Surrogate-model predictions

[ML-predicted r²SCAN+rVV10] P-6m2 NbN(10-10) on R-3m NaRhO2(0001) (remark: this method failed a lab check: work of separation): work of separation = 0.99 J/m2
[ML-predicted r²SCAN+rVV10] Pnma ZrGe(110) on Fm-3m Pd(100): work of separation = 4.02 J/m2
[ML-predicted r²SCAN+rVV10] MgBe2N2(0001) (P-3m1)/InI(010) (Cmcm) stack: work of separation = 0.3 J/m2
[ML-predicted r²SCAN+rVV10] Co(10-10) (P6_3/mmc)/ZrRh3(100) (Pm-3m) stack: work of separation = 4.38 J/m2